Calculated results with some random noise added

monoclinic HfO2 (P21/c), complex of indium on the hafnium site and lanthanum at a hafnium site by approximate HSE06 (remark: the host may rearrange around In_Hf–La_Hf(+1); a lower state of In_Hf–La_Hf(+1) may be missing; the host may rearrange around In_Hf(+1)) => energy released by the reaction In_Hf(+1) + La_Hf(0) → In_Hf–La_Hf(+1) 1.41 eV
3C-SiC, N-on-C substitution in the first coordination shell of the O-on-C substitution by approximate HSE06 => binding energy of the complex formed via N_C(+1) + O_C(+2) → N_C–O_C(+3) -0.79 eV
wurtzite AlN (P63mc), nearest-neighbour pair of Sc substituting for Al and a single Si atom replacing Al by approximate HSE06 => binding energy (positive if they attract) (between neutral defects) 0.8 eV
bulk 2H-WS2, Mo_W-V_W complex by approximate HSE06 => binding energy (positive if they attract) (Fermi level at mid-gap) -0.17 eV